Surrogate-model predictions for real and hypothetical materials.

According to ML-HSE06 hybrid DFT, KNbOsO4F2 in P-4, #81 has a predicted band gap of 1.51 eV.
According to ML-r²SCAN+rVV10, monolayer MoSi2N4 on Co(0001) has a unrelaxed work of separation of 0.46 J/m².